Crystal, Method, Remark, Result
"junction between Ga0.6875In0.3125As and In0.375Al0.5625Ga0.0625As0.125P0.875, (001) orientation, at the in-plane lattice constant of InAs", ML-HSE06+SOC, this method failed a lab check, valence band lineup (In0.3125Ga0.6875As measured from In0.375Al0.5625Ga0.0625As0.125P0.875) 0.47 eV
"junction between In0.1875Al0.625Ga0.1875As and Al0.625Ga0.375As0.4375P0.5625, (001) orientation, at the in-plane lattice constant of GaAs", ML-HSE06+SOC, this method failed a lab check, valence band lineup (In0.1875Al0.625Ga0.1875As measured from Al0.625Ga0.375As0.4375P0.5625) 0.26 eV
In0.125Al0.875As0.9375P0.0625/Zn0.8125Cd0.1875S0.75Te0.25 on GaP(001), ML-HSE06+SOC, this method failed a lab check, valence band lineup (In0.125Al0.875As0.9375P0.0625 measured from Zn0.8125Cd0.1875S0.75Te0.25) 0.37 eV
"junction between Ge and GaP0.4375As0.5625, (001) orientation, at the in-plane lattice constant of Al0.4375Ga0.5625P", ML-HSE06+SOC, this method failed a lab check, valence band lineup (Ge measured from GaAs0.5625P0.4375) 0.89 eV
"junction between Ge0.875Si0.125 and Ge0.40625Si0.59375, (001) orientation, at the in-plane lattice constant of AlAs", ML-HSE06+SOC, this method failed a lab check, valence band lineup (Si0.125Ge0.875 measured from Si0.59375Ge0.40625) 0.30 eV
"junction between Cd0.3125Mg0.6875S0.9375Se0.0625 and Al0.625In0.375As, (001) orientation, at the in-plane lattice constant of ZnS0.875Se0.125", ML-HSE06+SOC, this method failed a lab check, valence band lineup (Cd0.3125Mg0.6875S0.9375Se0.0625 measured from In0.375Al0.625As) -1.96 eV
"junction between Al0.1875In0.8125P and AlSb0.5As0.5, (001) orientation, at the in-plane lattice constant of AlSb", ML-HSE06+SOC, this method failed a lab check, valence band lineup (In0.8125Al0.1875P measured from AlAs0.5Sb0.5) -0.27 eV
"junction between Ga0.5625In0.4375P and GaP, (001) orientation, at the in-plane lattice constant of GaAs", ML-HSE06+SOC, this method failed a lab check, valence band lineup (In0.4375Ga0.5625P measured from GaP) -0.17 eV
"junction between Hg0.4375Zn0.5625S0.625Se0.0625Te0.3125 and AlSb0.875As0.125, (001) orientation, at the in-plane lattice constant of InAs0.75P0.25", ML-HSE06+SOC, this method failed a lab check, valence band lineup (Hg0.4375Zn0.5625S0.625Se0.0625Te0.3125 measured from AlAs0.125Sb0.875) -0.50 eV
CdS/In0.125Ga0.875As on InAs(001), ML-HSE06+SOC, this method failed a lab check, valence band lineup (CdS measured from In0.125Ga0.875As) -1.42 eV
ZnSe0.6875Te0.3125/Al0.875Ga0.125As0.75Sb0.25 on GaAs(001), ML-HSE06+SOC, this method failed a lab check, valence band lineup (ZnSe0.6875Te0.3125 measured from Al0.875Ga0.125As0.75Sb0.25) -0.42 eV
"junction between Ga0.6875In0.3125As and GaP0.4375As0.5625, (001) orientation, at the in-plane lattice constant of GaAs", ML-HSE06+SOC, this method failed a lab check, valence band lineup (In0.3125Ga0.6875As measured from GaAs0.5625P0.4375) 0.26 eV